Neither calculated nor measured, every value below is a machine-learned model's estimate of what the named method would find. Some random noise has been added.

For the segregation energy (final minus initial energy as the dopant leaves the semiconductor interior for the best interface site) for Ti2Ga3 on Si(001) with a single Sn atom replacing Si at the interface (remark: an idealized interface), the ML-r2SCAN value is about -0.2 eV.
Method: ML-HSE06; property: pairwise binding energy; structure: the In-on-Al substitution in the first coordination shell of the O_N substitutional defect in wurtzite AlN (remark: all defects neutral); value: about 1.4 eV.
The ML-HSE06 functional places the sequential binding energy (energy with which the preformed neutral cluster holds one further neutral interstitial) for one Pd atom in an interstitial position held at a single Bi2V defect in Ge at 1.8 eV.
If ML-HSE06 is used for a single Cu interstitial and the Nb_Zn substitutional defect on neighbouring sites in ZnTe, the resulting defect-pair binding energy (all species neutral, positive for attraction) is 0.84 eV.
ML-HSE06 binding energy (cost of moving the two defects far apart, all species neutral) for the S_O substitutional defect paired with the Ti-on-La substitution at nearest-neighbour distance in rhombohedral LaAlO3: 1.4 eV.
In the ML-HSE06 description of one S atom in place of a host Si atom paired with an extra Cu atom between lattice sites at nearest-neighbour distance in SiGe, ordered as zinc blende (the real alloy is random), the defect binding energy (pair and separate parts all uncharged, positive means bound) is 0.86 eV.
We consider an interface holding N at an areal density of 2.8 nm^-2 between Ag(111) and Ni2B(112) (CuAl2 structure) (remark: this method has passed no lab check, and failed one on pairs that react), for which the ML-r2SCAN+rVV10 interfacial work of separation (both surfaces relaxed, impurity retained by the one that binds it more strongly) is 2.3 J/m².
For reference, the ML-HSE06 pair binding strength (energy by which the neutral pair lies below its separate neutral constituents) for Al at a site normally held by W as a nearest neighbour of an extra Fe atom between lattice sites in bulk 2H-WS2 is 1.2 eV.
